# Predictions of a model fitted to DFT for known or invented materials

| formula | symmetry | functional | formation energy per atom [eV atom⁻¹] |
|---|---|---|---|
| Ba3V2Cr6CdTe16 | P-3c1 | ML-r²SCAN | -0.8 |